Machine-learning estimates, not calculations

## Zr3O(0001) covered by MoC(10-11)
surrogate r²SCAN+rVV10 results
ideal work of separation: 4.58 J m-2

## SrCaSi(001) covered by Ar(111)
surrogate r²SCAN+rVV10 results
ideal work of separation: 0.14 J m-2

## LiO(0001) covered by W2C(010)
surrogate r²SCAN+rVV10 results
remark: this method failed a lab check: work of separation
ideal work of separation: 3.78 J m-2

## PrH2(110) covered by MgAu(110)
surrogate r²SCAN+rVV10 results
ideal work of separation: 1.3 J m-2

## BaGeF6(10-10) covered by K2S3(010)
surrogate r²SCAN+rVV10 results
ideal work of separation: 0.5 J m-2

## HfS2(0001) covered by Sr2PdO3(001)
surrogate r²SCAN+rVV10 results
ideal work of separation: 0.49 J m-2

## ZnO(11−20)/Al(001) interface
surrogate r²SCAN+rVV10 results
remark: this method failed a lab check: a work of adhesion's change between two substrates
ideal work of separation: 1.88 J m-2

## MgAl2O4(100) covered by AlP(110)
surrogate r²SCAN+rVV10 results
ideal work of separation: 2.87 J m-2